# Estimates from a network trained on simulations for possibly hypothetical materials (not first-principles results)

## Ga0.25In0.75As/Al0.625Ga0.375As0.5625Sb0.4375 heterojunction, pseudomorphic on Ge(110)
ML-HSE06 + SOC results
remark: this method failed a lab check
Ev(first layer) - Ev(second layer): 0.0 eV

## Sc4Ni5Mg10O21 (P2_1)
ML-r²SCAN+U results
estimated bandgap energy: 3.8 eV

## HfW2 on AlSb(110)
ML-r²SCAN results
specific interface energy γi: 0.9 J/m2

## Ti3Mo2Nb3 (Amm2), (100) surface
ML-r²SCAN results
energy of nitrogen adsorption with the regularized-restored SCAN (r²SCAN) functional: -3.1 eV

## Os3Zr/a-HfO2 interface
ML-r²SCAN results
remark: a learned potential made the glass; this method failed a lab check
effective gate work function φm,eff: 4.0 eV

## YAl2Ba (P63/mmc)
ML-r²SCAN results
plasma frequency: 2.5 eV

## C16H12Br2CuO8 (P-1)
ML-r²SCAN+rVV10 results
hole mass: 13 m_e

## PtSnSeS2 (C2/m), (001) surface, from the bulk band edges
ML-HSE06 results
valence band maximum below the vacuum level: 5.8 eV